Estimates, from a fitted model

# ML-estimated band gap energy [eV]; ML-estimated thermal conductivity κ [W/(cm K)]; ML-estimated Young's modulus [GPa]; ML-estimated incompressibility [GPa]
monoclinic LaLi(PO<sub>3</sub>)<sub>2</sub> [P2/c, no. 13]: 6.83 0.0237 90 71
Sr<sub>2</sub>GeS<sub>3.98</sub>Te<sub>0.02</sub>: 3.01 0.0117 48 40
orthorhombic Rb<sub>2</sub>VTlS<sub>4</sub> [Fddd, no. 70]: 1.99 0.0069 22 19
Ba2H6O6Sr: 5.46 0.0214 48 36
EuV<sub>2</sub>FeW<sub>2</sub>O<sub>14</sub>: 2.34 0.0236 100 90
Pb0.8Ba0.2WO4: 3.97 0.0141 69 64
AlIn3Sn8Se2S12: 1.45 0.0066 44 33
Li<sub>3</sub>N<sub>0.9</sub>P<sub>0.1</sub>: 2.19 0.052 90 47
Cs2Ag2SnS4: 2.79 0.00488 27 20
Cu<sub>2</sub>SnSe<sub>1.84</sub>S<sub>1.16</sub>: 0.86 0.0177 63 64
Ga<sub>0.1</sub>B<sub>1.9</sub>O<sub>3</sub>: 5.94 0.065 110 60
Cu<sub>2</sub>I<sub>0.92</sub>Al<sub>0.08</sub>Br: 2.86 0.0089 37 39
InSnAsS: 0.60 0.0320 51 41
TmV<sub>2</sub>As<sub>0.15</sub>Bi<sub>0.85</sub>O<sub>8</sub>: 2.67 0.0217 120 120
Li2TeIrO6: 1.16 0.0434 140 110
K<sub>3</sub>Co<sub>5</sub>As<sub>4</sub>S<sub>6</sub>O<sub>32</sub>: 3.50 0.0201 68 43
InGaTe<sub>3</sub>: 1.06 0.0093 37 28
CsTm<sub>7</sub>S<sub>11</sub>: 2.13 0.0160 80 62
Cs<sub>2</sub>As<sub>10</sub>Pd: 1.11 0.0085 28 20
Ba<sub>0.48</sub>Sr<sub>0.52</sub>TiO<sub>3</sub>: 3.37 0.0422 220 150
ZrCe<sub>4</sub>LaAgS<sub>10</sub>: 1.70 0.0090 80 71
orthorhombic RbAlCl<sub>4</sub> [Pnma, no. 62]: 7.34 0.0076 13 11
Ti<sub>1.4</sub>Ta<sub>0.6</sub>N<sub>3.03</sub>O<sub>0.12</sub>: 1.36 0.0491 310 250
Ba<sub>2</sub>AlSe<sub>4</sub>: 2.55 0.0084 43 35